Machine-learning estimates, not calculations

1. diamond cubic Si (space group Fd-3m), Bi on Si's site next to interstitial Cl: ML-hybrid DFT (HSE06) binding energy Eb for Bi_Si (q = +1) + Cl_i (q = +1) → (Bi_Si-Cl_i) (q = +2) (energy released on pairing) -0.37 eV
2. 2H-tungsten(IV) selenide, As dopant on a Se site next to a Mo dopant on a W site: ML-estimated hybrid DFT (HSE06) binding energy Eb for neutral pair from neutral constituents (energy released on pairing) -0.02 eV